Approximate values from a learned model (not first-principles results):

| crystal | space group | theory | R at the reflectance dip [%] |
|---|---|---|---|
| GePdYb | No. 62 | ML-r2SCAN | 40 |
| Sc2Sn3 | No. 127 | ML-r2SCAN | 52 |
| Au2Tm | No. 146 | ML-r2SCAN | 42 |
| AuLaSrZn | No. 38 | ML-r2SCAN | 40 |